Q: What does ML-r2SCAN, quasi-harmonic to first order give for Ni4Ru (space group No. 65)?
A: The α_V/3 at 300 K (r2SCAN) is 10.4 ppm/°C.

Q: What does ML-r2SCAN, quasi-harmonic to first order give for Nb5S4Si2 (space group No. 140)?
A: The α_V/3 at 300 K (r2SCAN) is 10.6 ppm/°C.